Neural-network predictions for known or invented materials:

At the ML-r2SCAN+rVV10 level, glassy Si–Al–La–O (22.7 at.% Si, 9.9 at.% Al, 2.8 at.% La and 64.5 at.% O) (remark: a learned potential made the glass) shows a ρ of 2.79 g cm⁻³.

According to ML-DFT (r2SCAN), SrAgIn₂ (Pm) has a bulk modulus B0 of 45.8 GPa.

At the ML-r2SCAN+rVV10 level, Rh(001) on ZnTiO3(10−14) (ilmenite structure) (remark: this method failed a lab check) shows an ideal work of separation of 1.62 J m-2.

According to ML-r2SCAN with HSE06's shift, amorphous Hf84Ti11Sr5 oxide (remark: a learned potential made the glass; this method failed a lab check) has a predicted Tauc band gap of 4.44 eV.